Compound; Symmetry; Method; Remark; Result
PbSnO₃–BaₓCa₁₋ₓHfO₃ (x = 0.5) heterointerface on SrHf₀.₂₅Ti₀.₇₅O₃(001); -; an ML model of a dielectric-dependent hybrid+SOC; this method failed a lab check; CBO (Ba₀.₅Ca₀.₅HfO₃ − PbSnO₃) 2.00 eV
AlAs(001) with a ScB₁₂ overlayer; -; ML-r2SCAN with HSE06 band edges; this method failed a lab check; n-type SBH 0.63 eV
GeMg₈O₂₈Si₇Sr₄; R32, #155; ML-DFT-r2SCAN; -; optical dielectric constant 2.79
amorphous Se-S (28 at.% S, balance Se); -; ML-r2SCAN with HSE06's shift; "a learned potential made the glass; this method failed a lab check"; estimated E_Tauc 1.67 eV
amorphous Al62B38 oxynitride with 22% N; -; ML-r2SCAN with HSE06's shift; "a learned potential made the glass; this method failed a lab check"; estimated E_Tauc 5.48 eV
double perovskite IrLa₂NaO₆; -; ML-DFT-HSE06; -; estimated Eg 1.53 eV
NbO₄Pu; C2/c, #15; ML-DFT-r2SCAN; -; average electron effective mass 4.4 m₀
Ag₂Ba₂Te₃; C2/m, #12; ML-r2SCAN and r2SCAN+rVV10; -; optical dielectric constant 7.38